Properties predicted by machine learning for real and hypothetical materials (not first-principles results)

[ML-hybrid DFT (HSE06)] a-Ge₃₃Si₁₁Se₅₆ (remark: a learned potential made the glass): estimated electronic band gap ignoring tail states = 2.16 eV
[ML-r²SCAN with HSE06 band edges] Cu₂CdSiTe₂S₂ (Fmm2), indium incorporated on the cadmium sublattice (InCd), defect formation energy minimized over growth conditions (remark: further charges may be stable): ΔH_f (E_F = E_VBM + E_g/2) = 0.62 eV
[ML-r²SCAN+D4] MgMn₄S₅ (R3̄m), neutral missing sulfur atom (VS), S-rich: ΔE_f = 3.85 eV
[ML-r²SCAN+D3] amorphous Ga42Ge11Se34Te13 (remark: a learned potential made the glass): formation energy E_f = -0.41 eV atom⁻¹
[ML-hybrid DFT (HSE06)] Li₂MgTiO₄ (P1̄): estimated band gap = 4.73 eV
[ML-DFT (r2SCAN)] amorphous SiO₂/HfO₂ with a mixed-oxide dipole layer (50% Gd, 50% Ho) (remark: a learned potential made the glass; this method failed a lab check; the HfO2 is largely crystalline): threshold voltage shift = -0.389 V
[ML-r²SCAN+U] Ca₅FeO₆ (C2/m), 300 K: lattice thermal conductivity κ_pure of isotopically pure material = 6.2 W/mK
[ML-DFT (r2SCAN)] Na6UMo4O18 (P-1), (1-20) surface, from the bulk band edges: ionisation energy = 7.37 eV